Estimated by a model fitted to DFT

## BN [F-43m], vacancy of B next to interstitial F
surrogate HSE06 results
remark: shallow levels aren't counted
(-/2-) level relative to the valence band maximum: 3.01 eV

## α-Al2O3 [R-3c], Cd on Al's site next to interstitial Cu
ML-predicted HSE06 results
remark: shallow levels aren't counted
(+/0) level relative to the valence band maximum: 3.16 eV